Machine-learning estimates, not calculations

tetragonal TaO2(100) deposited on tetragonal TiSb2(112)
functional: estimated r2SCAN+rVV10
work of separation: 1.44 J/m²

antifluorite Rh2P(111) deposited on rhombohedral Sb2Te2Se(0001)
functional: estimated r2SCAN+rVV10
remark: this method failed a lab check: work of separation
work of separation: 1.01 J/m²

Fe(110) in contact with Si-terminated Mo3Si(110)
functional: estimated r2SCAN+rVV10
remark: this method has passed no lab check, and failed one on pairs that react
work of separation: 4.16 J/m²

cubic MgAg(110) deposited on trigonal Sc2C(01-11)
functional: estimated r2SCAN+rVV10
work of separation: 1.69 J/m²

hexagonal Ta2GaC(0001) deposited on CsCl-type TiRe(100)
functional: estimated r2SCAN+rVV10
work of separation: 5.86 J/m²

orthorhombic AuSn4(010) deposited on orthorhombic Na2PtO2(010)
functional: estimated r2SCAN+rVV10
remark: this method failed a lab check: work of separation
work of separation: 0.82 J/m²

orthorhombic Nb3B4(001) deposited on hexagonal LaZn5(11-21)
functional: estimated r2SCAN+rVV10
work of separation: 3.16 J/m²

rhombohedral BaSnF6(10-10) deposited on scheelite-type CaWO4(001)
functional: estimated r2SCAN+rVV10
work of separation: 0.52 J/m²

trigonal BaMg2Sb2(0001) deposited on monoclinic Y2SiO5(11-1)
functional: estimated r2SCAN+rVV10
work of separation: 1.19 J/m²

β-Co(111) deposited on hexagonal WB2(0001)
functional: estimated r2SCAN+rVV10
work of separation: 5.38 J/m²

orthorhombic WP2(010) deposited on rhombohedral Ni3Se2(10-11)
functional: estimated r2SCAN+rVV10
work of separation: 1.04 J/m²

trigonal CaZn2As2(10-11) deposited on trigonal Pr2O2S(01-11)
functional: estimated r2SCAN+rVV10
work of separation: 1.03 J/m²

Cu3Au-type NbIr3(111) deposited on α-Al(111)
functional: estimated r2SCAN+rVV10
work of separation: 5.14 J/m²

cubic MgSe2(100) deposited on rutile-type CoF2(100)
functional: estimated r2SCAN+rVV10
work of separation: 1.04 J/m²

hexagonal Hf5Si3(10-10) deposited on trigonal La2O2Se(01-11)
functional: estimated r2SCAN+rVV10
remark: this method failed a lab check: work of separation
work of separation: 1.76 J/m²

Pnma PtSi(011) on P42/mnm TiO2(101)
functional: estimated r2SCAN+rVV10
remark: this method failed a lab check: work of separation
work of separation: 1.55 J/m²

hexagonal Sm(0001) deposited on monoclinic TaSb2(20-1)
functional: estimated r2SCAN+rVV10
work of separation: 2.38 J/m²

tetragonal CoPt(101) deposited on orthorhombic IrSi(011)
functional: estimated r2SCAN+rVV10
work of separation: 3.19 J/m²

orthorhombic HfSi2(010) deposited on hexagonal NiAs(10-10)
functional: estimated r2SCAN+rVV10
work of separation: 2.7 J/m²

Sn(100) in contact with Sn-terminated Zr2SnC(0001)
functional: estimated r2SCAN+rVV10
remark: this method has passed no lab check, and failed one on pairs that react
work of separation: 1.52 J/m²

Fd-3m LaNi2(110) on R-3m MoB2(01-12)
functional: estimated r2SCAN+rVV10
work of separation: 3.72 J/m²

Pb(001) in contact with CoSi(001)
functional: estimated r2SCAN+rVV10
remark: this method has passed no lab check, and failed one on pairs that react
work of separation: 1.54 J/m²

trigonal Ta2C(01-11) deposited on tetragonal NbPd3(101)
functional: estimated r2SCAN+rVV10
work of separation: 4.01 J/m²

Tl(0001) in contact with KCl(110)
functional: estimated r2SCAN+rVV10
remark: this method failed a lab check: a work of adhesion's change between two substrates
work of separation: 0.33 J/m²